Surrogate-model predictions

Compound & Method & Remark & Work of separation W$_{sep}$ [J m-2] \\
\hline
Pmmn TaNi3(010) on F-43m CdSe(110) & ML-predicted r2SCAN+rVV10 & this method failed a lab check: work of separation & 2.22 \\